Predictions of a model fitted to DFT for possibly hypothetical materials.

compound & space group & case & method & remark & result \\
\hline
Li$_{2}$AuTaTe$_{4}$ & #111 & Cr$_{Ta}$ center & ML-HSE06 & further charges may be stable & (0/-1) thermodynamic transition level above the valence band edge 0.6 eV \\
EuCl$_{3}$ (europium(III) chloride) & #63 & (010)-oriented surface & ML-r²SCAN+rVV10 & - & vacuum work function 7.0 eV \\
W$_{2}$C(101)/Ta(110) interface & - & - & ML-r²SCAN+rVV10 & this method failed a lab check & separation work 5.1 J/m² \\
YFe$_{3}$(BO$_{3}$)$_{4}$ (yttrium iron borate) & #155 & - & ML-HSE06, on the structure from r²SCAN+U & - & optical dielectric constant 3.9 \\
BaTiO$_{3}$/Ba$_{x}$Sr$_{1-x}$TiO$_{3}$ (x = 0.5) heterojunction (substrate: SrTiO$_{3}$(001)) & - & - & an ML model of a dielectric-dependent hybrid + SOC & this method failed a lab check & CBM of Ba$_{0.5}$Sr$_{0.5}$TiO$_{3}$ relative to BaTiO$_{3}$ 0.0 eV \\
Ca$_{2}$ZnGe$_{2}$O$_{7}$ & #113 & (110)-oriented surface, from the bulk band edges & ML-r2SCAN & - & E$_{vac}$ − E$_{VBM}$ 6.6 eV \\
NiY$_{2}$Se$_{4}$ & #227 & neutral Vac$_{Y}$ center, Y-rich & ML-r2SCAN & - & energy of formation 7.6 eV \\
a-Si$_{0.28}$Zr$_{0.27}$Ti$_{0.23}$Y$_{0.22}$O$_{1.89}$ & - & - & ML-r²SCAN+rVV10 & a learned potential made the glass & mass density ρ$_{m}$ 4.2 g/cm³ \\
Li$_{6}$CuCl$_{8}$ & #139 & evaluated at temperature T = 300 K & ML-r²SCAN+rVV10 & - & phonon thermal conductivity of the isotopically pure crystal 1.5 W/mK \\
a-Ge$_{0.31}$As$_{0.27}$Se$_{0.42}$ & - & - & ML-r²SCAN+rVV10 & a learned potential made the glass & elastic modulus 26 GPa \\
Cs$_{3}$LuV$_{2}$O$_{8}$ & #164 & - & ML-r2SCAN & without LO-TO splitting & highest Γ-point phonon frequency 946 1/cm \\
CuSc$_{7}$O$_{12}$ & #148 & Cu/Sc site exchange, charge: 0 & ML-r2SCAN & - & energy required to interchange two atoms on nearby lattice sites 0.9 eV \\